# Neural-network predictions for materials that may not exist (not first-principles results)

[ML-r2SCAN meta-GGA] CuSi16B8Pt11 (P2/m): predicted E_g = 0.00 eV
[ML-r²SCAN+rVV10] YLuInSe (Cmcm, orthorhombic): predicted E_g = 0.00 eV
[ML-r2SCAN meta-GGA] In2Si9Ge4 (I-4, tetragonal): predicted E_g = 0.46 eV
[ML-r2SCAN meta-GGA] BeB2Se4 (P2_1/c, monoclinic): predicted E_g = 2.53 eV